A fitted model's guesses for real and hypothetical materials.

Compound; Functional; Remark; Estimated Tauc gap [eV]
amorphous Ge-doped HfO2 (11 cation % Ge); ML-r2SCAN with HSE06's shift; "a learned potential made the glass; this method failed a lab check"; 5.4
Si₀.₆₇Zr₀.₁₉Ta₀.₁₄O₂.₀₇ glass; ML-r2SCAN with HSE06's shift; "a learned potential made the glass; this method failed a lab check"; 5.5
P₂₄Se₃₀Sn₄₆ glass; ML-r2SCAN with HSE06's shift; "a learned potential made the glass; this method failed a lab check"; 0.4
Si₀.₇₁Zr₀.₂₉OxNy glass (N/(N+O) = 0.74); ML-r2SCAN with HSE06's shift; "a learned potential made the glass; this method failed a lab check"; 3.5
Ge₄₁S₃₀Se₂₉ glass; ML-r2SCAN with HSE06's shift; "a learned potential made the glass; this method failed a lab check"; 1.5
amorphous Si72Mo18Y10 oxynitride with 66% N; ML-r2SCAN with HSE06's shift; "a learned potential made the glass; this method failed a lab check"; 3.4
Mg₂₇Sb₂₂Te₅₁ glass; ML-r2SCAN with HSE06's shift; "a learned potential made the glass; this method failed a lab check"; 1.3
In₅₄Se₁₀Si₃₆ glass; ML-r2SCAN with HSE06's shift; "a learned potential made the glass; this method failed a lab check"; 0.5